Estimates for ideal, clean interfaces

With ML-r²SCAN+rVV10, we obtain for the Pd₇Se₄ (010) [P2₁2₁2]/Nb₃Au (100) [Pm3̄n] interface an interface separation energy of 3.86 J/m2.

Calculations on the LaSn₃ (100) [Pm3̄m]/SiO₂ (100) [P4₁2₁2] interface with ML-r²SCAN+rVV10 (remark: this method failed a lab check: work of separation) yield an interface separation energy of 2.32 J/m2.